Estimated by a model fitted to DFT

When Zr₅Al₃C (0001) covered by Y₅Ge₃ (0001) is calculated with estimated r2SCAN+rVV10, the interface separation energy is 3.76 J/m^2. We ran estimated r2SCAN+rVV10 on cubic GeTe (111) covered by InOF (011) and found that its interface separation energy is 0.61 J/m^2. We ran estimated r2SCAN+rVV10 on Mo₃Te₄ (011̄2) covered by Ac (111) and found that its interface separation energy is 1.7 J/m^2. When Cs₂PtC₂ (112̄0) covered by cubic TaN (100) is calculated with estimated r2SCAN+rVV10 (remark: this method failed a lab check: work of separation), the interface separation energy is 1.06 J/m^2. We ran estimated r2SCAN+rVV10 on SiSe₂ (110) covered by Y₂BiO₂ (001) (remark: this method failed a lab check: work of separation) and found that its interface separation energy is 1.99 J/m^2. We ran estimated r2SCAN+rVV10 on Immm LiC(101) on Pmn21 Cu2CdGeS4(110) and found that its interface separation energy is 0.49 J/m^2. When Li₂CeP₂ (0001) covered by Ba₂Nb₅O₉ (001) is calculated with estimated r2SCAN+rVV10 (remark: this method failed a lab check: work of separation), the interface separation energy is 1.05 J/m^2. When rhombohedral LaAlO₃ (011̄2) covered by Tc (101̄0) is calculated with estimated r2SCAN+rVV10 (remark: this method failed a lab check: work of separation), the interface separation energy is 1.57 J/m^2.